A fitted model's guesses for possibly hypothetical materials

When non-crystalline PTe (atomic ratio P:Te = 11:89) is calculated with ML-r2SCAN+rVV10 (remark: a learned potential made the glass), the density ρ is 5.52 g cm⁻³.
When non-crystalline GeSbSe (atomic ratio Ge:Sb:Se = 25:29:46) is calculated with ML-r2SCAN+rVV10 (remark: a learned potential made the glass), the density ρ is 5.12 g cm⁻³.
When amorphous Ge72Si16Se8Hf4 oxide is calculated with ML-r2SCAN+rVV10 (remark: a learned potential made the glass), the density ρ is 3.64 g cm⁻³.
When amorphous Ge35Mg15Se32As18 is calculated with ML-r2SCAN+rVV10 (remark: a learned potential made the glass), the density ρ is 4.56 g cm⁻³.
We ran ML-r2SCAN+rVV10 on non-crystalline Al13.6Y11.4Ta10.7O64.3 (remark: a learned potential made the glass) and found that its density ρ is 5.76 g cm⁻³.
We ran ML-r2SCAN+rVV10 on amorphous Si50La41Mo9 oxide (remark: a learned potential made the glass) and found that its density ρ is 4.53 g cm⁻³.
We ran ML-r2SCAN+rVV10 on amorphous Si59Mg41 oxynitride with 12% N (remark: a learned potential made the glass) and found that its density ρ is 2.74 g cm⁻³.
We ran ML-r2SCAN+rVV10 on non-crystalline TiSbTe (atomic ratio Ti:Sb:Te = 25:27:48) (remark: a learned potential made the glass) and found that its density ρ is 5.57 g cm⁻³.
When non-crystalline Hf29.9Sc4.1O66 is calculated with ML-r2SCAN+rVV10 (remark: a learned potential made the glass), the density ρ is 8.96 g cm⁻³.
We ran ML-r2SCAN+rVV10 on non-crystalline InSnSe (atomic ratio In:Sn:Se = 14:5:81) (remark: a learned potential made the glass) and found that its density ρ is 4.86 g cm⁻³.
We ran ML-r2SCAN+rVV10 on non-crystalline B–La–O–N (24.5 at.% B, 20 at.% La, 32.7 at.% O and 22.7 at.% N) (remark: a learned potential made the glass) and found that its density ρ is 4.80 g cm⁻³.
We ran ML-r2SCAN+rVV10 on non-crystalline Al34.8Ta2.3La2O60.9 (remark: a learned potential made the glass) and found that its density ρ is 3.85 g cm⁻³.
We ran ML-r2SCAN+rVV10 on amorphous Zr62Lu30Ta8 oxide (remark: a learned potential made the glass) and found that its density ρ is 6.86 g cm⁻³.
When amorphous Si32Hf30Sn22Zr16 oxide is calculated with ML-r2SCAN+rVV10 (remark: a learned potential made the glass), the density ρ is 5.77 g cm⁻³.
When amorphous Ge21In4Te75 is calculated with ML-r2SCAN+rVV10 (remark: a learned potential made the glass), the density ρ is 5.49 g cm⁻³.
We ran ML-r2SCAN+rVV10 on non-crystalline Al–La–O–N (25.7 at.% Al, 18.6 at.% La, 34.6 at.% O and 21.2 at.% N) (remark: a learned potential made the glass) and found that its density ρ is 4.81 g cm⁻³.